Values estimated by a neural network for materials that may not exist (not first-principles results).

crystal, space group, theory, result
Zn6GaSi, Pmm2, ML-r²SCAN, elastic constant (C12) 60 GPa
K5LiNp2Sc2PbS10, P2/m, ML-r2SCAN+rVV10 shifted to the HSE06 gap, estimated onset above band gap 0.14 eV
tetragonal intermetallic LuMg₂, P4/nmm, ML-r²SCAN, elastic constant (C33) 62 GPa
KTiO(AsO4), Cmme, ML-HSE06+D3, net magnetic moment 0.00 μB per atom